Formula	Symmetry	System	Method	Ionization potential [eV]
Ag2SnCO2F6	P-1, #2	(001) facet	ML-r2SCAN	6.9
Sn3O4	P2_1/c, #14	(100) facet	ML-r²SCAN+rVV10	5.4
H2SeO4	P21/c	(100) surface	ML-r²SCAN+rVV10	8.7
Rb2Y2Ti3O10	P21/c	(100) surface	ML-r²SCAN+U+rVV10	3.4
C2Ta2O7	C2, #5	(001) facet	ML-r2SCAN	7.5
LiGaTi2N4	Pc, #7	(010) facet	ML-r2SCAN	4.6
In5As3S3	Pna2_1, #33	(010) facet	ML-r²SCAN+rVV10	5.8
Tl2TeO4	P-1	(100) surface	ML-r²SCAN+rVV10	5.5